ML estimates for real and hypothetical materials (not first-principles results).

amorphous SiLaTaON (17.2 at.% Si, 9.9 at.% La, 9.5 at.% Ta, 44.4 at.% O and 19 at.% N)
functional: ML-HSE06
remark: a learned potential made the glass
predicted bandgap energy with band tails included: 3.85 eV

amorphous As11Se79Te10
functional: ML-HSE06
remark: a learned potential made the glass
predicted band gap (tail states excluded): 1.91 eV

amorphous aluminum tantalum silicon strontium oxide (Ta/(Al+Ta+Si+Sr) = 0.22, Si/(Al+Ta+Si+Sr) = 0.06, Sr/(Al+Ta+Si+Sr) = 0.04)
functional: ML-HSE06
remark: a learned potential made the glass
predicted bandgap energy with band tails included: 5.12 eV

amorphous Ge–Si–As–Te (30 at.% Ge, 14 at.% Si, 13 at.% As and 43 at.% Te)
functional: ML-HSE06
remark: a learned potential made the glass
predicted band gap (tail states excluded): 1.40 eV